Output of a DFT surrogate for known or invented materials

ML-r²SCAN gives a (0 1 0) slab of LuMoO4 in No. 65 an E_vac − E_F of 4.59 eV.
ML-r2SCAN+rVV10 gives C12H17ClPr2OS in P-1 an effective mass of electrons of 5.7 mₑ.
ML-G0W0 with spin-orbit coupling gives TcCdMgLiO6 in No. 87 an estimated VBM–CBM gap of 2.73 eV.
ML-r2SCAN+rVV10 gives a Pt(110) [Fm-3m]/CaGeN2(110) [I-42d] stack (remark: this method failed a lab check) a work per unit area to separate the interface into two free surfaces of 2.64 J/m².
ML-r²SCAN predicts that a (0 1 0) slab of C6H8O4Zn in No. 2 (from the bulk band edges) has an ionisation energy of 6.49 eV.
ML-HSE06 predicts that B4SeS5 in P3m1 has an estimated VBM–CBM gap of 2.50 eV.
ML-r²SCAN gives Mo2Ta3Sb2 in No. 139 an ω_p of 3.70 eV.
ML-r2SCAN+rVV10 predicts that a SrIn2P2(0001) [P63/mmc]/AlGaN2(100) [Pmc21] [wurtzite (11-20)] stack (remark: this method failed a lab check) has a work per unit area to separate the interface into two free surfaces of 1.58 J/m².
ML-r2SCAN with hybrid band edges predicts that the WS2 monolayer–a-Ti0.6La0.4O1.54N0.17 interface (remark: a learned potential made the glass; this method failed a lab check) has a ΔE_c (barrier for electrons) of 1.75 eV.
ML-r²SCAN gives AlBN2 in No. 33 an ε_∞ (r2SCAN) of 4.47.
ML-r2SCAN+rVV10 predicts that S-Si-Sb-Se glass (31 at.% Si, 29 at.% Sb and 8 at.% Se, balance S) (remark: a learned potential made the glass) has a Young's modulus (Y) of 25.6 GPa.
an ML model of a learned potential predicts that GaS4 glass has a ρ_mass of 2.49 g/cc.
ML-r²SCAN gives MnRuPd6 in P4/mmm an estimated VBM–CBM gap of 0.00 eV.
ML-r²SCAN predicts that C/Si site exchange in Si5C4 in No. 115 (charge: 0) has a total energy change on exchanging the positions of two nearby atoms of 2.17 eV.
ML-r²SCAN predicts that a (0001) slab of Ho4Sr3O9 in No. 155 (from the bulk band edges) (remark: 4f levels left out) has an ionisation energy of 2.33 eV.
ML-r2SCAN+rVV10 predicts that Sn5AuSb4 in No. 139 has an ω_p of 7.59 eV.
ML-r2SCAN+rVV10 gives a BP(110) [F-43m]/FeS2(100) [Pa-3] stack (remark: this method failed a lab check) a work per unit area to separate the interface into two free surfaces of 1.51 J/m².
ML-r2SCAN+rVV10 predicts that Mg3BaSi4O12 in No. 5 has an estimated VBM–CBM gap of 5.40 eV.
ML-r²SCAN predicts that amorphous Fe49P18Co23B10 (remark: a learned potential made the glass) has a mass density ρ_m of 7.25 g/cc.
ML-r2SCAN+rVV10 gives two-layer Pb3As2Te6 (remark: this method failed a lab check) an energy per unit area required to separate the layers of 0.349 J/m².
an ML model of a learned potential gives amorphous La51Si45Sc4 oxynitride with 37% N a ρ_mass of 4.95 g/cc.
ML-DD-RSH-CAM gives N on S's site in Cu2CdSiSeS3 in Cm (remark: further charges may be stable) a (0/-1) thermodynamic transition level above the valence band edge of 1.37 eV.
ML-r2SCAN with HSE06's shift gives zirconium phosphorus zinc oxide glass (Zr0.57P0.26Zn0.17O1.96) (remark: a learned potential made the glass; this method failed a lab check) an estimated optical band gap (Tauc) of 5.37 eV.
ML-r2SCAN+rVV10 gives aluminum zirconium strontium oxide glass (Al0.52Zr0.28Sr0.2O1.54) (remark: a learned potential made the glass) a ΔE_f of -3.38 eV per atom.
ML-r2SCAN+rVV10 gives a neutral missing Ag atom in AgCa2P in No. 11 (Ag-rich) an E_f of 0.35 eV.
ML-r2SCAN+rVV10 with HSE06 band edges predicts that the Zr(10-10)/α-In2Se3 monolayer (tetrahedral In down) junction (remark: this method failed a lab check) has a barrier height Φ_Bn of 0.40 eV.
ML-r²SCAN predicts that Se-Ge-Sb glass (31 at.% Ge and 19 at.% Sb, balance Se) (remark: a learned potential made the glass) has a dielectric constant κ (static) of 21.8.
ML-r²SCAN gives In2Ti5O12 in C2/m a hole eff. mass of 6.1 mₑ.
ML-r2SCAN+rVV10 with HSE06 band edges gives TiB(101) [Pnma] deposited on Bi2Te3(0001) [R-3m] (remark: this method failed a lab check) a barrier height Φ_Bn of -0.59 eV.
ML-r2SCAN with HSE06 band edges gives CuS on ZnO(10-10) (remark: this method failed a lab check) a barrier height Φ_Bn of 0.56 eV.
ML-r²SCAN gives Se-Ge-Sb glass (27 at.% Ge and 21 at.% Sb, balance Se) (remark: a learned potential made the glass) a dielectric constant κ (static) of 21.3.
ML-r²SCAN predicts that GaRbO2 in No. 63 has an effective mass of electrons of 0.37 mₑ.